Predictions of a model fitted to DFT for known or invented materials (not simulated directly).

With ML-r2SCAN+rVV10, we obtain for a-Al₀.₃₅In₀.₃₃Sc₀.₃₂O₁.₅ (remark: a learned potential made the glass) an elastic modulus of 125 GPa. With ML-r2SCAN+rVV10, we obtain for a-Mg₀.₂₆Sb₀.₄₄Te₀.₂S₀.₁ (remark: a learned potential made the glass) an elastic modulus of 36 GPa. Calculations on Co₀.₇₆Hf₀.₁₃Ni₀.₁₁ amorphous alloy with ML-r²SCAN (remark: a learned potential made the glass; the modulus is about 15% above a fully relaxed glass's) yield an elastic modulus of 149 GPa. With ML-r2SCAN+rVV10, we obtain for a-As₀.₂₃Te₀.₁₉S₀.₅₈ (remark: a learned potential made the glass) an elastic modulus of 15 GPa. With ML-r2SCAN+rVV10, we obtain for amorphous Mo52Si41B7 oxynitride with 17% N (remark: a learned potential made the glass) an elastic modulus of 75 GPa. With ML-r²SCAN, we obtain for Sc₀.₆Ni₀.₂₆B₀.₀₇P₀.₀₇ amorphous alloy (remark: a learned potential made the glass; the modulus is about 15% above a fully relaxed glass's) an elastic modulus of 72 GPa. Calculations on a-Hf₀.₂₂Sb₀.₇₈ with ML-r2SCAN+rVV10 (remark: a learned potential made the glass) yield an elastic modulus of 46 GPa. With ML-r2SCAN+rVV10, we obtain for a-Ge₀.₁As₀.₀₈Te₀.₅S₀.₃₂ (remark: a learned potential made the glass) an elastic modulus of 17 GPa. With ML-r2SCAN+rVV10, we obtain for amorphous Ti59Al41 oxide (remark: a learned potential made the glass) an elastic modulus of 140 GPa. Calculations on amorphous Hf37Fe31La21Ta11 oxide with ML-r2SCAN+rVV10 (remark: a learned potential made the glass) yield an elastic modulus of 106 GPa. With ML-r2SCAN+rVV10, we obtain for amorphous Si56Y26Ca18 oxide (remark: a learned potential made the glass) an elastic modulus of 81 GPa. Calculations on a-Nb₀.₁₁Si₀.₄₆C₀.₄₃ (2.168 g/cm3) with ML-r2SCAN+rVV10 (remark: a learned potential made the glass) yield an elastic modulus of 153 GPa. Calculations on amorphous Ge21As13S35Te31 with ML-r2SCAN+rVV10 (remark: a learned potential made the glass) yield an elastic modulus of 19 GPa. With ML-r2SCAN+rVV10, we obtain for a-La₀.₆₇Hf₀.₃₃O₁.₆₆₅ (remark: a learned potential made the glass) an elastic modulus of 93 GPa. Calculations on W₀.₈₃Fe₀.₀₆B₀.₁₁ amorphous alloy with ML-r²SCAN (remark: a learned potential made the glass; the modulus is about 15% above a fully relaxed glass's) yield an elastic modulus of 234 GPa. Calculations on amorphous Si65N15C12B8 at 2.835 g/cm³ with ML-r2SCAN+rVV10 (remark: a learned potential made the glass) yield an elastic modulus of 191 GPa.